README: all listed values are machine-learned estimates of what the stated method would give and should not be cited as calculations or measurements. Some random noise has been added.

The predicted binding energy of the complex for neutral defects (positive means attraction) for Se on O's site next to interstitial Cl in rutile SnO2 (P42/mnm), using ML-estimated hybrid DFT (HSE06), is 1.3 eV.
We report the ML-estimated DFT (r2SCAN) relaxed work of separation for the Ta (110)/CaF<sub>2</sub> (111) (fluorite type) interface after the addition of 1.1e15 atoms/cm² of B (remark: not checked against measurements) as 0.1 J/m2.
For the relaxed work of separation for an overlayer of Cr (110) on NbN (001) (rock salt type) with S impurities at 1.7e14 cm⁻² at the buried interface (remark: not checked against measurements), the ML-estimated DFT (r2SCAN) value is 1.8 J/m2.
The ML-estimated r²SCAN+rVV10 functional places the relaxed work of separation (cost per unit area of detaching the film, with the impurity on the more favourable face) for Ag (111) deposited over 6.1 Zr atoms per square nanometre on SrO (001) (rock salt type) (remark: this method failed a lab check: a work of adhesion's change between two substrates) at 1.84 J/m2.
System: In on Si's site next to interstitial Zn in zinc-blende SiGe (F-43m, an ordered alloy); functional: ML-estimated hybrid DFT (HSE06); Eb (> 0 is attractive) for neutral defects: about 1.8 eV.
The entry for Au (001) in contact with TaB (101) (CrB type) across an interface containing an amount of F equivalent to 0.33 ML (remark: this method has passed no lab check, and failed one on pairs that react) records the ML-estimated r²SCAN+rVV10 relaxed interfacial work of separation as about 2.1 J/m2.
Result for a nearest-neighbor Na_{i}–Cl_{i} pair in zircon-type ZrSiO4, ML-estimated hybrid DFT (HSE06) level, association energy (positive if bound) for neutral pair from neutral constituents: about 4.7 eV.
Density functional theory with ML-estimated DFT (r2SCAN) puts the bulk-to-interface transfer energy (dopant energy at the best interface site minus that in the semiconductor) for Zn at an interstitial site placed at the WB (relaxed from COD 9008954)-on-Si (001) interface (remark: an idealized interface) at -2.3 eV.
Checked the ML-estimated DFT (r2SCAN) dopant segregation energy for an interface between Au<sub>2</sub>Ga and Si (001) containing an extra B atom between lattice sites (remark: an idealized interface) and got -2.32 eV.
Property: work of adhesion (energy per area to part the interface into relaxed surfaces, leaving the impurity where the energy is lower); system: an interface holding 12.2 B atoms per square nanometre between Fe (110) and NiGe (011) (MnP type) (remark: this method has passed no lab check, and failed one on pairs that react); ML-estimated r²SCAN+rVV10 value: 2.3 J/m2.
With ML-estimated DFT (r2SCAN), the work of adhesion (energy per area to part the interface into relaxed surfaces, leaving the impurity where the energy is lower) for TiN (001) deposited over 2.9 S atoms per square nanometre on Ta<sub>2</sub>C (01-11) (anti-CdI2 type) (remark: not checked against measurements) is 0.3 J/m2.
[ML-estimated DFT (r2SCAN)] The relaxed interfacial work of separation for Zn (0001) in contact with Ga<sub>2</sub>O<sub>3</sub> (100) (β-gallia structure) across an interface containing C impurities at 7.6e14 cm⁻² (remark: not checked against measurements) is about 0.53 J/m2.
Modelling an extra Cr atom between lattice sites trapped by a vacancy whose nearest neighbours include four Mg in diamond-cubic Ge (Fd-3m) with ML-estimated hybrid DFT (HSE06), one finds that the neutral-interstitial binding energy is about 2.4 eV.
In this work, the segregation energy per dopant atom for the Ni<sub>3</sub>Ge/Si (001) interface with a single O interstitial (remark: an idealized interface) at the ML-estimated DFT (r2SCAN) level is 0.0 eV.
The ML-estimated DFT (r2SCAN) data give the best-site segregation energy (interface minus semiconductor interior) for C on the Si sublattice at the interface between amorphous Y<sub>0.8</sub>Sr<sub>0.2</sub>O<sub>1.4</sub> and Si (001) (remark: an idealized interface; a learned potential made the glass) as -1.04 eV.
The ML-estimated hybrid DFT (HSE06) data give the complex binding energy for neutral pair from neutral constituents (> 0 is attractive) for F on Ge's site next to vanadium on Ge's site in diamond-cubic Ge (Fd-3m) as 1.84 eV.
For reference, the ML-estimated hybrid DFT (HSE06) association energy (isolated defects minus complex) for neutral pair from neutral constituents for the complex formed by Cr on the Si site and a Si vacancy (CrSi–VSi) in zinc-blende Si₀.₅Ge₀.₅ (F4̄3m, No. 216, modeled as an ordered alloy) is 0.4 eV.
